compound  theory  remark  modulus of elasticity [GPa]
amorphous Sb11Ge14Se51Te24  ML-r2SCAN+rVV10  a learned potential made the glass  17
amorphous Zr–Cu–Ti (66 at.% Zr, 19 at.% Cu and 15 at.% Ti)  ML-r2SCAN  a learned potential made the glass; the modulus is about 15% above a fully relaxed glass's  69
amorphous boron-sulfur (40 at.% B and 60 at.% S)  ML-r2SCAN  a learned potential made the glass; the modulus is about 15% above a fully relaxed glass's  27
amorphous Si-Zr-O-N (cation ratio Si:Zr = 72:28, N/(N+O) = 0.36)  ML-r2SCAN+rVV10  a learned potential made the glass  124